Surrogate-model predictions for possibly hypothetical materials (not simulated directly):

Calculations on Fm-3m LiBr(110) on Pnma Sr2Si(100) with ML-r2SCAN+rVV10 with HSE06 band edges yield a valence band discontinuity ΔE$_{v}$ (positive if higher in LiBr) of -4.11 eV.
With ML-r2SCAN+rVV10 with HSE06 band edges, we obtain for an Os (0001) coating on rutile-type MgF$_{2}$ (101) a φ$_{Bn}$ of 3.64 eV.